# Estimates from a network trained on simulations for known or invented materials (not calculations)

ML-r2SCAN and r2SCAN+rVV10 predicts that CsMgAs [P4/nmm] has a clamped-ion dielectric permittivity ε(∞) of 6.23. ML-DFT-HSE06 predicts that Ca2AlTaO6 [C2/m] has a clamped-ion dielectric permittivity ε(∞) of 3.84. ML-PBEsol+U predicts that Cs₃MgO₃ [P-1] has a clamped-ion dielectric permittivity ε(∞) of 3.78. ML-DFT-HSE06 predicts that SrP₄Te₂ [Pnma] has a clamped-ion dielectric permittivity ε(∞) of 9.3. ML-DFT-r2SCAN gives Sb₂CaO₄ [P4₂/mbc] a clamped-ion dielectric permittivity ε(∞) of 3.94. ML-r2SCAN+U and HSE06 gives GdAg₃Ga₄O₁₂ [Pm] a clamped-ion dielectric permittivity ε(∞) of 5.89. ML-DFT-r2SCAN predicts that Ba2LiSc2AgSe6 [Cc] has a clamped-ion dielectric permittivity ε(∞) of 6.95. ML-DFT-HSE06 predicts that SrZn₂ZrNbN₅ [Cc] has a clamped-ion dielectric permittivity ε(∞) of 5.94. ML-DFT-HSE06 gives Ca₃Cu₂O₄Cl₂ [I4/mmm] a clamped-ion dielectric permittivity ε(∞) of 4.06. ML-r2SCAN+U and HSE06 predicts that MgPtSeO₆ [P312] has a clamped-ion dielectric permittivity ε(∞) of 4.48. ML-HSEsol predicts that NaGaGe₂Se₆ [Cc] has a clamped-ion dielectric permittivity ε(∞) of 5.54. ML-DFT-r2SCAN gives CsTa3O8 [Cccm] a clamped-ion dielectric permittivity ε(∞) of 3.66. ML-DFT-r2SCAN predicts that C₁₀H₁₂S₃ [C2/m] has a clamped-ion dielectric permittivity ε(∞) of 3.32. ML-DFT-HSE06 gives Ca4VCr2IrO16 [Cm] a clamped-ion dielectric permittivity ε(∞) of 3.79. ML-DFT-r2SCAN gives Li₂CdGeTeS₃ [Cm] a clamped-ion dielectric permittivity ε(∞) of 5.43. ML-DFT-r2SCAN gives Fr₇KH₆F₂ [Imm2] an optical dielectric constant calculated with r2SCAN of 2.93. ML-DFT-HSE06 gives CaTaF₇ [P2₁/m] a clamped-ion dielectric permittivity ε(∞) of 2.35. ML-r2SCAN0 predicts that Na₂Sn₃O₆(O₂) [P2₁/m] has a clamped-ion dielectric permittivity ε(∞) of 2.89. ML-DFT-HSE06 predicts that Mg₃VO₇ [P-1] has a clamped-ion dielectric permittivity ε(∞) of 3.11. ML-DFT-HSE06 predicts that Na₄CuTeO₆ [C2/c] has a clamped-ion dielectric permittivity ε(∞) of 3.10. ML-DFT-r2SCAN gives CaCu2O2 [I41/amd] a clamped-ion dielectric permittivity ε(∞) of 6.00. ML-DFT-r2SCAN gives Cs₈K₄Ba₃Cl₁₈ [P-1] an optical dielectric constant calculated with r2SCAN of 2.38. ML-r2SCAN and r2SCAN+rVV10 gives Ag₃NbSe₄ [P-43m] a clamped-ion dielectric permittivity ε(∞) of 5.49. ML-DFT-r2SCAN predicts that CsTlGe₂Te₄ [P2₁/c] has a clamped-ion dielectric permittivity ε(∞) of 8.9.